crystal, theory, volumetric mass density [g/cm^3]
amorphous Se76La24 oxynitride with 30% N, an ML model of a learned potential, 4.43